These calculated values have been blurred a little, so none is exact.

Our approximate r2SCAN meta-GGA estimate of the ε(+/0) − Ev for B on Al's site next to O on N's site in wurtzite AlN (P63mc) is about 4.17 eV.
For the C_O–Li_i complex in beta-Ga2O3 (C2/m) (remark: the host may rearrange around C_O–Li_i(+3)), approximate PBE0 gives the ε(3+/+) − Ev as 2.5 eV.
Approximate PBE0 ε(0/−) − Ev for the O_F–V_F complex in CaF2 (Fm-3m): about 9.25 eV.
In this work, the ε(−/2−) − Ev for V_C in 4H-SiC (P6_3mc) at the approximate r2SCAN meta-GGA level is about 2.2 eV.
Using approximate r2SCAN meta-GGA, we find that the ε(2+/+) − Ev for W_Hf in baddeleyite-type HfO2 is 2.05 eV.
The ε(0/−) − Ev obtained with approximate r2SCAN meta-GGA for the B_Be–B_Be complex in α-BeO is 6.37 eV.
With exchange and correlation described by approximate PBE0, the ε(+/0) − Ev for the V_O–H_i complex in cubic Sc2O3 (Ia-3) (remark: the atom fills the vacancy) is about 5.6 eV.
